Machine-learning estimates, not calculations

compound & functional & remark & result \\
\hline
AgMg(110) on LaPO4(010) (monazite structure) & surrogate r2SCAN+rVV10 & this method failed a lab check: a work of adhesion's change between two substrates & ideal work of separation (W$_{sep}$) 0.57 J/m² \\
film of CuPd (110) on C54-structured TiSi$_{2}$ (111) & surrogate r2SCAN+rVV10 & this method has passed no lab check, and failed one on pairs that react & ideal work of separation (W$_{sep}$) 3.35 J/m² \\
TbHg (111)/AlWO$_{4}$ (20$\bar{1}$) junction & surrogate r2SCAN+rVV10 & this method failed a lab check: work of separation & separation work 2.73 J/m² \\
Ti$_{3}$O (10$\bar{1}$0)/Ti$_{3}$Se$_{4}$ (10$\bar{1}$0) junction & surrogate r2SCAN+rVV10 & - & separation work 2.11 J/m² \\
YbIn (110)/CoSi (110) junction & surrogate r2SCAN+rVV10 & - & separation work 2.39 J/m² \\
Nb$_{3}$Se$_{4}$ (10$\bar{1}$0)/BiGaO$_{3}$ (001) junction & surrogate r2SCAN+rVV10 & this method failed a lab check: work of separation & separation work 0.96 J/m² \\
IrGe (001)/AlP (100) junction & surrogate r2SCAN+rVV10 & this method failed a lab check: work of separation & separation work 2.35 J/m² \\
LaGaO$_{3}$ (110)/Sr$_{3}$P$_{2}$O$_{8}$ (0001) junction & surrogate r2SCAN+rVV10 & - & separation work 1.28 J/m² \\
RbTbSe$_{2}$ (10$\bar{1}$4)/PbTe (110) junction & surrogate r2SCAN+rVV10 & - & separation work 0.43 J/m² \\
Fm-3m Rb2Se(110) on I4/mmm Bi2O2Se(103) & surrogate r2SCAN+rVV10 & - & separation work 0.55 J/m² \\
film of Ta (110) on B-ended MgB$_{2}$ (10$\bar{1}$4) & surrogate r2SCAN+rVV10 & this method has passed no lab check, and failed one on pairs that react & ideal work of separation (W$_{sep}$) 3.42 J/m² \\
Pm-3m TiRu(111) on Pm-3m YMg(100) & surrogate r2SCAN+rVV10 & - & separation work 3.94 J/m² \\
SiS$_{2}$ (100)/KAgO (101) junction & surrogate r2SCAN+rVV10 & - & separation work 0.23 J/m² \\
Ni$_{3}$Sn$_{4}$ (001)/Mo$_{2}$N (101) junction & surrogate r2SCAN+rVV10 & - & separation work 3.54 J/m² \\
YPt$_{2}$ (100)/CoGe$_{2}$ (201) junction & surrogate r2SCAN+rVV10 & - & separation work 2.5 J/m² \\
Pm-3m TiRe(110) on Cmcm Ta3N5(001) & surrogate r2SCAN+rVV10 & this method failed a lab check: work of separation & separation work 3.52 J/m² \\
GaS (0001)/RbDyS$_{2}$ (0001) junction & surrogate r2SCAN+rVV10 & - & separation work 0.2 J/m² \\
I4/mcm W5Si3(110) on Cmcm YGe(111) & surrogate r2SCAN+rVV10 & - & separation work 2.79 J/m² \\
WC (10$\bar{1}$0)/SrSnO$_{3}$ (001) junction & surrogate r2SCAN+rVV10 & this method failed a lab check: work of separation & separation work 2.04 J/m² \\
Fd-3m C(110) on F-43m CuI(110) & surrogate r2SCAN+rVV10 & - & separation work 1.19 J/m² \\
P63/mmc Ti2GaC(0001) on Fd-3m YRh2(110) & surrogate r2SCAN+rVV10 & - & separation work 4.48 J/m² \\
Nb$_{3}$Pt (110)/In$_{4}$Te$_{3}$ (010) junction & surrogate r2SCAN+rVV10 & this method failed a lab check: work of separation & separation work 1.73 J/m² \\
Co$_{2}$Si (100)/Sb$_{2}$TeSe$_{2}$ (0001) junction & surrogate r2SCAN+rVV10 & this method failed a lab check: work of separation & separation work 1.88 J/m² \\
Mo (110)/AgScO$_{2}$ (0001) junction & surrogate r2SCAN+rVV10 & this method failed a lab check: work of separation & separation work 2.2 J/m² \\